Surrogate-model predictions for possibly hypothetical materials (not calculations).

melilite-type La2Be2GeO7
functional: ML-HSE06 hybrid DFT
electronic permittivity: 3.46

Sr2NH [R-3m]
functional: ML-r²SCANh
electronic permittivity: 4.66

ordered ZnTe0.75Se0.25 [I-42m, no. 121]
functional: ML-r2SCAN meta-GGA
electronic permittivity by r2SCAN: 7.44

SrZrTl2Sb2O7 [P-1]
functional: ML-HSE06 hybrid DFT
electronic permittivity: 4.89

CsNb3Fe4H2O12 [Cm, no. 8]
functional: ML-r2SCAN meta-GGA
electronic permittivity: 4.89

NaBaZrO4 [P4_122, no. 91]
functional: ML-r2SCAN meta-GGA
electronic permittivity by r2SCAN: 3.92

Ti2Cu2GeS6 [P2_1/c, no. 14]
functional: ML-HSE06 hybrid DFT
electronic permittivity: 12.1

LaAgZnAs2 [P3m1, no. 156]
functional: ML-r2SCAN meta-GGA
electronic permittivity: 16.6

Li2Ge(CN2)3 [R-3c]
functional: ML-r²SCANh
electronic permittivity: 3.63

CuS3Br [Pmna, no. 53]
functional: ML-r2SCAN meta-GGA
electronic permittivity by r2SCAN: 5.66

SrSc2SiO6 [P2_12_12_1, no. 19]
functional: ML-HSE06 hybrid DFT
electronic permittivity: 3.43

ordered In1.5Al0.5S3 [I4_1/amd, no. 141]
functional: ML-r²SCAN and r²SCAN+rVV10
electronic permittivity: 6.18

BaSrO2 [P4/mmm]
functional: ML-PBE0
electronic permittivity: 3.50

CsRb2Te4Se2S [Pmm2, no. 25]
functional: ML-HSE06 hybrid DFT
electronic permittivity: 6.88

PbZn(O2)2 [C2/m, no. 12]
functional: ML-HSE06, on the structure from r²SCAN
electronic permittivity in HSE06: 4.59

Tl2CdGeTe4 [P2_1/c, no. 14]
functional: ML-HSE06 hybrid DFT
electronic permittivity: 10.2

LiLuTe2 [R-3m, no. 166]
functional: ML-r2SCAN meta-GGA
electronic permittivity by r2SCAN: 7.43

Mg2Mn2SnO8 [C2/m, no. 12]
functional: ML-r²SCAN+U and HSE06
electronic permittivity: 4.37

Cs2CdTiS4 [Fddd]
functional: ML-r²SCAN and r²SCAN+rVV10
electronic permittivity: 3.86

K3ReO5 [Cm, no. 8]
functional: ML-r2SCAN meta-GGA
electronic permittivity: 2.75

AgIn(WO4)2 [C2/m, no. 12]
functional: ML-r2SCAN meta-GGA
electronic permittivity: 4.59

YLu2Sc3Co6O18 [P31m, no. 157]
functional: ML-r2SCAN meta-GGA
electronic permittivity: 6.45

Al6In2SiSe14 [P2_1/c, no. 14]
functional: ML-r²SCAN and r²SCAN+rVV10
electronic permittivity: 5.64

LiSn3P3 [Pmc21]
functional: ML-HSE06 hybrid DFT
electronic permittivity: 10.1